Estimates, from a fitted model

Columns: ML-estimated electron effective mass [m0]; ML-estimated thermal conductivity k [W/(cm K)]
AgC2LaO6 | 1.13, 0.0119
FeO4ScSr | 6.7, 0.0428
BeP2Sn | 0.372, 0.193
CdNaSb (space group P6_3/mmc) | 0.139, 0.0119
TlS0.03Se0.97 (space group I4/mcm) | 0.292, 0.00416
Fe0.029Mg1.421In1.1Si0.45O4 | 0.349, 0.0490
Cs2K2S3Sb8Te12 | 0.264, 0.00449
La2O5Zr | 1.39, 0.0322
Se4Si (space group C2/c) | 0.65, 0.0171
AlAgWSe4 | 1.41, 0.0141
Mn2OS | 0.74, 0.0399
CaTe4Yb2 | 1.24, 0.0113
As9In11Sb2 | 0.0194, 0.076
Ag2Hg3S4 | 0.347, 0.00466
ErGaO6Zn3 | 0.316, 0.094
InP5Zn6 | 0.210, 0.0330